- Ta₂N(0001) (P3̄1m) contact to ZnS(110) (F4̄3m): ML-r2SCAN+rVV10 with HSE06 band edges (remark: this method failed a lab check) Schottky barrier height for electrons 0.80 eV
- TiIrAl (space group Fmm2, no. 42): ML-r²SCAN predicted electronic band gap 0.00 eV
- Hf₅Sn₃ deposited on GaP(001): ML-r²SCAN interfacial energy γ -0.04 J/m^2
- Sr4Mg4SeS3 (space group P321): ML-r²SCAN formation energy -1.42 eV/atom
- crystalline PtNb gate on a-Al₂O₃: ML-r²SCAN (remark: a learned potential made the glass) unrelaxed interfacial separation energy per unit area 2.99 J/m^2
- Zr₃PTe₃ (space group P2₁/m, no. 11): ML-r2SCAN+rVV10 predicted electronic band gap 0.00 eV
- AgNbO₃/YₓBi₁₋ₓScO₃ (x = 0.5) (substrate: KTa₀.₂₅Nb₀.₇₅O₃(001)): an ML model of a dielectric-dependent hybrid + spin-orbit coupling (remark: this method failed a lab check) VBO (AgNbO₃ − Y₀.₅Bi₀.₅ScO₃) -0.11 eV
- NiNb₃Se₆(0001) slab (space group P6₃22, no. 182): ML-r²SCAN surface energy per unit area 0.44 J/m^2
- La6P2SeS3 (space group P63mc): ML-r2SCAN+rVV10 predicted electronic band gap 0.00 eV
- β-AlₓIn₁₋ₓGaO₃ (x = 0.75)/β-Al₀.₅In₀.₂₅Ga₁.₂₅O₃ (substrate: β-Ga₂O₃(010)): an ML model of a dielectric-dependent hybrid + spin-orbit coupling (remark: this method failed a lab check) CBO (β-Al₀.₅In₀.₂₅Ga₁.₂₅O₃ − β-Al₀.₇₅In₀.₂₅GaO₃) -0.29 eV
- Mg2FeTi3N6 (space group P21/m), neutral N vacancy, N-rich: ML-r²SCAN E_f 1.19 eV
- Fe₂Cu₃Sn₃O₁₀ (space group R3̄m, no. 166): ML-r2SCAN+U predicted electronic band gap 0.17 eV
- AgGaSiO₄ (space group R3c, no. 161), Vac_{Si}: ML-HSE06 (remark: further charges may be stable) charge-state transition level (0/−) referenced to the VBM 1.77 eV
- NiCoS₄(1 0 1̄) slab (space group P2/m, no. 10): ML-r2SCAN+D4 E_vac − EF 5.70 eV
- Tl₂SiSe₃ (space group P1̄, no. 2): ML-r2SCAN+rVV10 predicted electronic band gap 1.72 eV
- Ta(100)/1L-ZrS₃ junction: ML-r2SCAN+rVV10 unrelaxed separation energy per unit area 6.49 J/m^2
- SrPd (space group Cmcm, no. 63): ML-r²SCAN electron-phonon resistivity at 300 K 24.0 micro-ohm cm
- SrLaSbTe (space group R3m, no. 160), Li_{Sr}: ML-r2SCAN+rVV10 with HSE06 band edges (remark: further charges may be stable) charge-state transition level (0/−) referenced to the VBM 0.01 eV
- Co₂HgGa(1 0 0) slab (space group Fm3̄m, no. 225): ML-r²SCAN E_vac − EF 4.29 eV
- samarium metaborate (space group C2/c, no. 15): an ML model of a calculation of effective masses (r2SCAN on HSE06's structure, without spin-orbit coupling) ⟨mh*⟩ 2.40 m_e
- IrO₂(100) (P4₂/mnm) on top of La₂Hf₂O₇(110) (Fd3̄m): ML-r2SCAN+rVV10 (remark: this method failed a lab check) work of separation (WoS) 1.19 J/m^2
- SmMoO₄Br (space group P1̄, no. 2): ML-HSE06 (remark: 4f levels left out) predicted electronic band gap 2.96 eV
- Mn₂Co₁₂P₇ (space group P6̄, no. 174), paired Co-on-Mn and Mn-on-Co antisites, charge: 0: ML-r²SCAN close anti-site pair energy 1.29 eV
- MgZnBeO₃ (space group Pmn2₁, no. 31): ML-r2SCANh formation energy -2.50 eV/atom